Estimates for ideal, clean interfaces

TbMg(100) (Pm-3m)/PbSb2O6(10-12) (P-31m) interface | estimated r2SCAN+rVV10 (remark: this method failed a lab check: work of separation) | separation work: 4.33 J m-2
V3Sn(100) (Pm-3n)/AlF3(01-12) (R-3c) interface | estimated r2SCAN+rVV10 (remark: this method failed a lab check: work of separation) | separation work: 1.13 J m-2
Cu(100) (Fm-3m)/Hf2Ge(112) (I4/mcm) interface | estimated r2SCAN+rVV10 | separation work: 3.28 J m-2
YGe3(001) (Cmcm)/CdS(10-10) (P63mc) interface | estimated r2SCAN+rVV10 (remark: this method failed a lab check: work of separation) | separation work: 0.85 J m-2
LaRh(001) (Cmcm)/W2B(001) (I4/mcm) interface | estimated r2SCAN+rVV10 | separation work: 3.32 J m-2
Co2FeAl(110) (Fm-3m)/SrNbO3(100) (Pnma) interface | estimated r2SCAN+rVV10 | separation work: 2.79 J m-2
RbSmSe2(0001) (R-3m)/TmOI(001) (P4/nmm) interface | estimated r2SCAN+rVV10 | separation work: 0.26 J m-2
BAsO4(100) (I-4)/MgO(100) (Fm-3m) interface | estimated r2SCAN+rVV10 | separation work: 0.51 J m-2